Predictions of a model fitted to DFT for known or invented materials:

ML-r2SCAN+U and HSE06 run on SrMo2As2O5F14 (P21/m) finished: static dielectric constant = 5.82